ML estimates for known or invented materials (not calculations).

Ba2Sr4Hf12Zn3Pt9 in Cmmm by ML-r²SCAN → estimated band gap 0.00 eV
CoCuP2AuO10 in P21/c by ML-r²SCAN+U → hole mass 5.8 m_e
monoclinic Rb2ZnSiTeS3 in No. 8, missing rubidium atom (V_Rb) by ML-HSE06 (remark: further charges may be stable) → transition level above valence band (0/-1) 0.38 eV
Co59Ni13B28 glass (at.%) by ML-r²SCAN (remark: a learned potential made the glass; the modulus is about 15% above a fully relaxed glass's) → Young's modulus 187 GPa
tetragonal ZrNbN2 in No. 141 by ML-r²SCAN → shear modulus 152 GPa
a-SiO2/(Th,Cs)Ox/a-HfO2 (Th:Cs = 75:25 in the interlayer) by ML-r²SCAN (remark: a learned potential made the glass; this method failed a lab check; the HfO2 is largely crystalline) → threshold shift -0.805 V
trigonal YAlTeO6 in No. 149 by ML-HSE06 → electronic permittivity 3.34
AgTaO3/PbTiO3 heterojunction on a (001) LaAlO3 substrate by an ML model of a dielectric-dependent hybrid + SOC (remark: this method failed a lab check) → electron barrier from the first layer into the second -0.28 eV
YTaN in R-3m by ML-r²SCAN → shear modulus 74 GPa
monoclinic Al5Ga10Sn3Sb9TeS2 in No. 4 by ML-r²SCAN+rVV10 → mean lattice thermal conductivity with one isotope of each element at 300 K by the Boltzmann equation in r2SCAN 9.6 W/(m K)
Zr2SiAsBr2 (2L) by ML-r²SCAN+rVV10 (remark: this method failed a lab check) → work of separation 0.306 J/m²
YGa6 on 4H-SiC(000-1) by ML-r²SCAN → interface energy 1.42 J/m²
fcc Cu, dilute S solute by ML-r²SCAN → heat of solution from its element 0.70 eV
amorphous Si80Ba20 oxynitride with 32% N by ML-r²SCAN (remark: a learned potential made the glass) → static dielectric constant 8.1
rhombohedral Ho2SeS in No. 160 by ML-r²SCAN → bulk modulus 95 GPa
trigonal Ti2HgN(10-14) in No. 164 by ML-r²SCAN → work function 3.75 eV
orthorhombic SnGe3O4 in No. 31 by ML-r²SCAN+rVV10 → mean electron effective mass 0.77 m_e
NaSbO3/Sr0.5Pb0.5Sn0.75Ge0.25O3 heterojunction on a (001) NaTa0.25Sb0.75O3 substrate by an ML model of a dielectric-dependent hybrid + SOC (remark: this method failed a lab check) → electron barrier from the first layer into the second 0.85 eV
orthorhombic LuYAl2O6 in No. 31, iodine at the oxygen position (I_O), in the growth regime where the defect forms most readily by ML-r²SCAN with HSE06 band edges (remark: further charges may be stable) → formation energy with Fermi level in mid gap 5.43 eV
amorphous B0.61Si0.39O0.74N0.63 by ML-r²SCAN+rVV10 (remark: a learned potential made the glass) → density 2.20 g/cm³
SrxCa1−xZrO3 (x = 0.5)/AgTaxNb1−xO3 (x = 0.5) heterojunction on a (001) KNb0.5Sb0.5O3 substrate by an ML model of a dielectric-dependent hybrid + SOC (remark: this method failed a lab check) → hole barrier from the first layer into the second -1.12 eV
beta-Ca, dilute Se solute by ML-r²SCAN → heat of solution from its element -2.72 eV
Fe2Co13 in P-1, (100) surface by ML-r²SCAN → adsorption energy of S by r2SCAN -2.35 eV
RaBe3O4 in P-62c by ML-r²SCANh → formation energy -2.93 eV/atom
monoclinic Mn9Lu20N30(010) in No. 12 by an ML model of the study of adsorption in HSE06 (starting from r²SCAN's structures) → adsorption energy of OH by HSE06 -1.27 eV
Fm-3m K2S(110) on P21/m ZrS3(001) by ML-r²SCAN+rVV10 with HSE06 band edges → valence offset (film less substrate) 1.12 eV
solid solution of tin in molybdenum at a temperature of 650 K by ML-r²SCAN → free energy of segregation to grain boundaries -0.92 eV
Pnma IrSi(010) deposited on P-6m2 InSe(0001) by ML-r²SCAN+rVV10 with HSE06 band edges (remark: this method failed a lab check) → electron barrier -0.05 eV
BaLaHf3Ru2PbS in P4/nmm, (001) surface by ML-r²SCAN → work function 1.55 eV
tetragonal Hf2ZrO6 in No. 136, missing zirconium atom (V_Zr) by ML-HSE06 (remark: further charges may be stable) → transition level above valence band (0/-1) 1.20 eV
amorphous Ge46Si9Se45 (at.%) by ML-r²SCAN+rVV10 (remark: a learned potential made the glass) → density 4.55 g/cm³
amorphous C10H18N17Si55 (ρ = 2.591 g/cm³) by ML-r²SCAN+rVV10 (remark: a learned potential made the glass) → Young's modulus 154 GPa